Ni (001)/BeO (10$\bar{1}$0) (wurtzite type) stack / ML-r2SCAN+rVV10 with HSE06 band edges / Φ$_{Bn}$: 5.3 eV
Cu (001)/LiF (001) (rock salt type) stack / ML-r2SCAN+rVV10 with HSE06 band edges / Φ$_{Bn}$: 6.2 eV
Os(0001) on Sn-ended SrSnO3(010) (orthorhombic perovskite structure) / ML-r2SCAN+rVV10 with HSE06 band edges / Φ$_{Bn}$: 1.1 eV
Re(0001) on PbF2(111) (fluorite structure) / ML-r2SCAN+rVV10 with HSE06 band edges / Φ$_{Bn}$: 2.3 eV